Estimates, from a fitted model

Columns: ML-estimated Debye temperature [K]; ML-estimated shear modulus [GPa]; ML-estimated volume per atom [Å³ per atom]
Zn$_2$Sr$_3$As$_4$ = 272 33.5 25
Co$_{22}$Ti$_3$Ge$_{12}$C$_2$ = 428 84 11.9
YGeAu2 = 173 22.9 19.3
Nd$_2$Ga (Pnma, orthorhombic) = 212 23.1 28
Pt$_2$Sn$_2$YSm$_2$ = 232 38.9 23
Cd$_4$CsP$_3$ (P4/mmm, tetragonal) = 209 19.2 26
As3Sn2 = 235 29.5 24
Mo$_{0.7}$Nb$_{0.3}$ = 399 91 16.3